Values estimated by a neural network for known or invented materials (not first-principles results)

ML-r2SCAN+rVV10 with HSE06 band edges run on P63/mmc Ru(0001) on Pnnm RuSb2(010), fit 2 (remark: this method failed a lab check) finished: electron injection barrier = -0.15 eV
ML-r2SCAN, quasi-harmonic to first order run on Hf3SiN2 in P63/mmc, #194 finished: r²SCAN orientation-averaged coefficient of linear thermal expansion at 300 K = 7.5 10⁻⁶/K
ML-DFT (r2SCAN) run on LiTlBe2FeS4 in P-1, #2 finished: E_f = -0.93 eV per atom
ML-HSE06 + spin-orbit coupling run on GaP0.125As0.875/GaSb, strained to In0.375Al0.625As (001) (remark: this method failed a lab check) finished: barrier height for electrons going from GaAs0.875P0.125 to GaSb = 0.50 eV
ML-r2SCAN+rVV10 run on bilayer NiAsS3 (remark: this method failed a lab check) finished: separation energy per unit area = 0.296 J/m2
ML-r2SCANh run on Ca5Si4Ge6O25 in I-4m2 finished: ion-clamped dielectric constant = 3.04
ML-DFT (r2SCAN) run on CdMo/ZrO2 gate stack (remark: a learned potential made the glass) finished: work of adhesion Wad for rigid separation = 0.79 J/m2
ML-r2SCAN with HSE06 band edges run on BeCN2 in I-42d, #122, Li atom occupying a Be lattice site (remark: further charges may be stable) finished: (0/−1) CTL above the VBM = 1.27 eV
ML-r2SCAN+rVV10 run on 2L-SbTe2S (remark: this method failed a lab check) finished: separation energy per unit area = 0.367 J/m2
ML-r2SCAN+rVV10 with HSE06 band edges run on Zn (0001) in contact with YF3 (001) finished: electron injection barrier = 4.16 eV
ML-DFT (r2SCAN) run on Ti3Os2Zn in P4/mmm finished: bulk modulus B0 = 199 GPa
ML-DFT (r2SCAN) run on Y4NiIn in C2/c finished: E_f = -0.33 eV per atom
an ML model of a dielectric-dependent hybrid + spin-orbit coupling run on KTa0.75Nb0.25O3/YScO3 on LaAl0.25In0.75O3(001) (remark: this method failed a lab check) finished: barrier height for holes going from KTa0.75Nb0.25O3 to YScO3 = 0.11 eV
ML-hybrid DFT (HSE06) run on BaPbMoO6 in C2 finished: estimated electronic band gap = 3.14 eV
ML-RPBE run on Cu20Be6Si (110) in Fm-3m, #225 finished: RPBE-calculated nitrogen adsorption energy ΔE_N* = -0.12 eV
ML-r2SCAN+rVV10 run on a-Si74Te5Se21 (remark: a learned potential made the glass) finished: ΔE_form = 0.02 eV per atom